Estimates, from a fitted model

The standard ML-estimated highest optical phonon frequency of RbAgBr₂ is 116 cm⁻¹.

The standard ML-estimated highest optical phonon frequency of Hf0.14Zr0.86SiO4 is 1044 cm⁻¹.

The standard ML-estimated highest optical phonon frequency of TaNO₀.₉₈K₀.₀₂ is 861 cm⁻¹.

The standard ML-estimated highest optical phonon frequency of Ca₃HoGa₃Ge₃H₆ is 980 cm⁻¹.

The standard ML-estimated highest optical phonon frequency of TbZnGeSbP₂ is 366 cm⁻¹.